ML-r2SCAN with HSE06's shift gives amorphous Sb65Al29Zr6 oxide (remark: a learned potential made the glass; this method failed a lab check) an estimated Tauc gap of 3.27 eV.